Predictions of a model fitted to DFT for possibly hypothetical materials (not simulated directly):

According to an ML model of the study of adsorption in HSE06+D4 (starting from r2SCAN's structures), the (001) face of AgCd₂Te₄ (C2/m) has an energy of adsorption of OH from the D4-corrected HSE06 hybrid functional of 1.01 eV. According to ML-r2SCAN+rVV10 with HSE06 band edges, the cubic AlAs(111)A/orthorhombic FeSe₂(010) interface has a VBO (AlAs − FeSe₂) of -0.34 eV. At the ML-r2SCAN level, the (112) face of FeRhSn₂ (I4/mmm) shows a work function of 4.43 eV. According to ML-r2SCAN, Sr₆Y₁₈Mn₁₂Nb₃Mo (P6₃/mcm) has a bulk modulus K of 39.0 GPa.